amorphous Ga85Mg15 oxynitride with 14% N / ML-DFT-r2SCAN (remark: a learned potential made the glass) / per-atom formation energy: -2.08 eV atom⁻¹
amorphous Te0.94La0.06O1.56N0.27 / ML-DFT-r2SCAN (remark: a learned potential made the glass) / per-atom formation energy: -1.41 eV atom⁻¹